Surrogate-model predictions

| Formula | Functional | Remark | Work of separation [J/m²] |
|---|---|---|---|
| antiperovskite K3AuO(100) on a trigonal GeO2(10-11) substrate | ML-estimated r2SCAN+rVV10 | - | 1.15 |
| tetragonal Zr2Ni(110) on a trigonal HfS2(0001) substrate | ML-estimated r2SCAN+rVV10 | this method failed a lab check: work of separation | 2.08 |
| rutile IrO2(110) on an orthorhombic ZrSi(111) substrate | ML-estimated r2SCAN+rVV10 | - | 3.51 |
| scheelite-structured CaWO4(001)/Ce(111) interface | ML-estimated r2SCAN+rVV10 | this method failed a lab check: a work of adhesion's change between two substrates | 1.33 |
| TiSi2(010) (C49 type)/Fe(110) interface | ML-estimated r2SCAN+rVV10 | this method has passed no lab check, and failed one on pairs that react | 3.93 |
| tetragonal Sn(110) on a hexagonal PtSb(10-10) substrate | ML-estimated r2SCAN+rVV10 | - | 1.17 |
| hexagonal Ti2AlC(0001) on a tetragonal NbPd3(001) substrate | ML-estimated r2SCAN+rVV10 | - | 4.94 |
| P63/mmc TaS2(0001) on Fd-3m ScNi2(111) | ML-estimated r2SCAN+rVV10 | - | 2.8 |
| fcc Pt(110) on a tetragonal WSi2(001) substrate | ML-estimated r2SCAN+rVV10 | - | 5.02 |
| monoclinic Ta2O5(100) on a trigonal SnS2(0001) substrate | ML-estimated r2SCAN+rVV10 | - | 0.24 |
| tetragonal TaP(103) on a cubic KHgF3(100) substrate | ML-estimated r2SCAN+rVV10 | this method failed a lab check: work of separation | 2.01 |
| hexagonal NiSb(10-10) on a hexagonal LaGa2(10-11) substrate | ML-estimated r2SCAN+rVV10 | - | 1.7 |
| Im-3m V(110) on R3c BaB2O4(11-20) | ML-estimated r2SCAN+rVV10 | this method failed a lab check: work of separation | 1.22 |
| tetragonal Nb3Si(100) on a cubic ThN(100) substrate | ML-estimated r2SCAN+rVV10 | - | 2.94 |
| δ-NbN(100) on a tetragonal NbAs(101) substrate | ML-estimated r2SCAN+rVV10 | - | 1.94 |
| rocksaline MgMoN2(10-10) on an orthorhombic NaAlF4(010) substrate | ML-estimated r2SCAN+rVV10 | - | 0.35 |
| hexagonal Ru(0001) on a marcasite-type CuSe2(010) substrate | ML-estimated r2SCAN+rVV10 | - | 2.46 |
| CsCl-type ThTe(110) on a hexagonal WN(10-12) substrate | ML-estimated r2SCAN+rVV10 | - | 2.9 |
| skutterudite CoSb3(110) on a SiC(110) [F-43m] substrate | ML-estimated r2SCAN+rVV10 | - | 1.97 |
| tetragonal Nb3Si2(100) on an orthorhombic CaBr2(100) substrate | ML-estimated r2SCAN+rVV10 | this method failed a lab check: work of separation | 0.74 |
| scheelite-structured HfGeO4(001)/Pt(001) interface | ML-estimated r2SCAN+rVV10 | this method failed a lab check: a work of adhesion's change between two substrates | 0.95 |
| orthorhombic Cu2GeTe3(010) on a MAX-phase Ti2AlN(0001) substrate | ML-estimated r2SCAN+rVV10 | - | 2.77 |
| fcc Pt(100) on a defect chalcopyrite ZnIn2Se4(001) substrate | ML-estimated r2SCAN+rVV10 | this method failed a lab check: work of separation | 1.98 |
| hexagonal PbI2(0001) [4H polytype] on a rhombohedral RbLuSe2(10-14) substrate | ML-estimated r2SCAN+rVV10 | - | 0.23 |
| R-3c AlF3(10-11) on R-3m BaNiF6(11-20) | ML-estimated r2SCAN+rVV10 | - | 0.8 |
| cubic V3Ge(111) on a 1T-PtTe2(0001) substrate | ML-estimated r2SCAN+rVV10 | - | 2.64 |
| rhombohedral Sb(0001) on a tetragonal BaSe3(101) substrate | ML-estimated r2SCAN+rVV10 | this method failed a lab check: work of separation | 0.37 |
| fcc Pt(111) on a monoclinic MgV2O6(001) substrate | ML-estimated r2SCAN+rVV10 | this method failed a lab check: work of separation | 0.98 |
| Sn-ended orthorhombic perovskite-structured CaSnO3(010)/Tl(0001) interface | ML-estimated r2SCAN+rVV10 | this method failed a lab check: a work of adhesion's change between two substrates | 0.91 |
| tetragonal Sn(110) on a trigonal Ta2C(10-10) substrate | ML-estimated r2SCAN+rVV10 | - | 3.26 |
| Im-3m Fe(100) on Pm-3n V3Sb(111) | ML-estimated r2SCAN+rVV10 | - | 4.51 |
| orthorhombic YSi(001) on a hexagonal LaCu2(10-10) substrate | ML-estimated r2SCAN+rVV10 | - | 2.84 |